Estimates, from a fitted model

compound | ML-estimated band gap [eV]
P63mc Al0.95B0.05N: 6.0
Tl0.3Fe0.7H7C5O2: 2.9
MnCaNa3N3: 1.0
Ga0.22Fe0.78TaO4: 2.4
CsTi0.72W1.28O6: 3.3
SnSe1.2S0.8: 1.5
Tl2Cd3Se4: 1.7
Na2MgGe2Se6: 2.4
BaBi0.9Sb0.1Se3: 0.9
SnF5CI2.59Br0.41O2: 2.2
K2BSe10: 2.1
AgAl0.99In0.01Te2: 2.2
BaSb4S7: 1.7
LiCoTiSe4: 0.37
P213 K3Bi0.2La0.8O3: 3.1
Na5I3Cl2: 6.1
P-1 ReSe0.2SO0.8: 1.1
TeN2: 2.4
Zn3Cs2S4: 4.0
Sr3N2: 1.0
Ag2ZnGeS1.15Se2.85: 1.9
MgMo0.99W0.01O4: 4.9
MnAsO: 1.4
Bi9Cu3Cs4Se17: 0.45
TaLa5S7O3: 2.2
CuCs: 2.4
NaInCl4O12: 6.1
W4Sc2O15: 4.2
Pbcm CsVSe2.1S0.9: 1.2
P0.01Si0.99Se2: 1.8
Cs0.96Rb0.04InTe2: 2.1
Pbcn Zr0.25Ti1.75O4: 3.2